Surrogate-model predictions

At the ML-HSE06 hybrid DFT level, the Mg(Zr)–C(i) complex in baddeleyite (ZrO2) (remark: shallow levels aren't counted) shows an ε(2+/−) − Ev of 3.35 eV.
At the ML-predicted HSE06 hybrid DFT level, the Mg(O)–Zn(Mg) complex in cubic Mg1 O1 [Fm-3m] shows a complex binding energy (Mg(O)[4+] + Zn(Mg)[0] -> (Mg(O)-Zn(Mg))[4+], positive if bound) of 1.16 eV.